These calculated values have been blurred a little, so none is exact.

Method: approximate r2SCAN+rVV10 with HSE06 band edges; property: φBn; structure: LaSe(100)/Cr2O3(10-11) (remark: this method failed a lab check: a barrier's change between two metals on one substrate); value: about 1.40 eV.
Modelling migration of the N_O–V_O pair in polar orthorhombic HfO2 (1- charge state) (remark: The program warned of excitonic_instability at the lowest form or on the highest hop, so an electronic state may not be the lowest; At the highest saddle the closed shell isn't the lowest electronic state; If the spin changes on the way, to 2 unpaired electrons, the barrier in HSE06 could be as low as 3.03 eV) with approximate r²SCAN, one finds that the highest TS energy among impurity hops is about 2.8 eV.
Note on H (interstitial) at the boundary between the Si0.75Ge0.25 layer and the underlying Si(110) (1.19×10¹⁴ atoms/cm²) (remark: the alloy is an ordered stand-in): energy of the interstitial configuration in the interior of silicon, measured from the primary interface site with approximate r²SCAN is 0.0 eV.
Within approximate r²SCAN, the energy of segregation from the germanium interior to the interface for Bi substituting for Ge or Si at the Ge/Si(110) heterointerface (1.59×10¹⁴ atoms/cm²) comes to about -0.1 eV.
Using approximate HSE, we find that the energy of segregation from the germanium interior to the interface for substitutional Sb on the Ge site at the GaAs/Ge(110) interface (1.46×10¹⁴ atoms/cm²) is -0.04 eV.
If approximate r2SCAN+rVV10 is used for P-31m SrSb2O6(10-11) on I-42d ZnSnSb2(110), the resulting separation work is 0.46 J m⁻².
What does approximate r2SCAN with hybrid band edges give for the valence-edge offset (barrier for holes) of a-Tb0.8Si0.2O1.6 deposited on GaN (remark: a learned potential made the glass; 4f levels left out)? about 1.2 eV.
The approximate r2SCAN+rVV10 with HSE06 band edges prediction for the barrier height for electrons going from the bottom layer to the top layer of 1L-AlOCl/1L-ZrS3 is about 2.9 eV.
With approximate r²SCAN, the migration energy barrier along the [0 1 0] direction for La hopping between interstitial positions in ordered crystalline InGaZnO4 (3+ charge state) (remark: In r2SCAN another form that isn't compact lies up to 0.5 eV below the one that the barrier counts from) is 1.95 eV.
For the association energy (S_O (q = +1) + S_O (q = +1) → (S_O-S_O) (q = +2), positive = bound) of a S–S defect pair (S_O–S_O) in alpha-quartz SiO2, approximate r²SCAN yields 0.9 eV.
With exchange and correlation described by approximate HSE, the metastable (2+/1+) thermodynamic transition level below the conduction band edge for F on O's site next to Y on Sn's site in alpha-SnO (P4/nmm) (remark: F_O–Y_Sn(+2) has rearranged away from the named sites) is about 0.3 eV.
Approximate HSE puts the association energy (EF at the CBM, positive = bound) for a Te–Te defect pair (Te_Si–Te_Si) in diamond cubic Si at 1.34 eV.
Based on approximate HSE06 with spin–orbit coupling, the barrier height for electrons going from the first layer to the second layer for the interface of InP with In0.625Al0.375As0.625P0.375, strained to InP (110) is estimated at 0.2 eV.
